Surrogate-model predictions

[ML-estimated r2SCAN+rVV10] film of tetragonal MoSi2(001) on tetragonal In(001): work of separation = 1.65 J/m²